Estimates, from a fitted model

# ML-estimated forbidden gap [eV]; ML-estimated melting temperature T_m [kelvin]
AgLaSiO$_{4}$: 4.09 1519
KH$_{1.97}$Li$_{0.03}$N: 3.54 532
C2NBr3: 4.11 326
Sr$_{2}$Ta$_{1.83}$Nb$_{0.17}$O$_{7}$: 4.17 1938
Li$_{0.9}$Ag$_{0.1}$GaO$_{2}$: 3.79 1598
K$_{4}$Nb$_{2}$Te$_{11}$: 1.12 918
RbRh(SnS$_{3}$)$_{2}$: 1.72 1161
Zn$_{0.92}$Cd$_{0.08}$Te: 2.21 1422